Estimates for ideal, clean interfaces

ML-predicted r2SCAN+rVV10 gives YPd3(111)/ScPO4(100) (remark: this method failed a lab check: work of separation) an ideal work of separation of 0.96 J/m^2.
ML-predicted r2SCAN+rVV10 predicts that ScB12(111)/AlSb(111)B (remark: this method failed a lab check: work of separation) has an ideal work of separation of 1.58 J/m^2.
ML-predicted r2SCAN+rVV10 predicts that a film of Fe(110) on Fe2P-structured Pd2Si(10−11) (remark: this method has passed no lab check, and failed one on pairs that react) has an ideal work of separation of 3.3 J/m^2.
ML-predicted r2SCAN+rVV10 predicts that a film of Ti(0001) on fluorite-structured NiSi2(111) (remark: this method has passed no lab check, and failed one on pairs that react) has an ideal work of separation of 3.97 J/m^2.
ML-predicted r2SCAN+rVV10 gives Pt2Te3(0001)/ZnSiO3(100) (remark: this method failed a lab check: work of separation) an ideal work of separation of 0.49 J/m^2.
ML-predicted r2SCAN+rVV10 predicts that Co2FeAl(110)/YB6(110) has an ideal work of separation of 3.54 J/m^2.
ML-predicted r2SCAN+rVV10 predicts that NbSi2(10-10)/TbAsO4(110) (remark: this method failed a lab check: work of separation) has an ideal work of separation of 1.55 J/m^2.
ML-predicted r2SCAN+rVV10 gives TiRe(110)/SrRuO3(100) an ideal work of separation of 3.68 J/m^2.